Machine-learning estimates, not calculations

tetragonal Pt₂Si (112)/rhombohedral LaAlO₃ (011̄2) was studied in estimated r²SCAN+rVV10 (remark: this method failed a lab check: work of separation), where its W_sep equals 1.77 J/m2.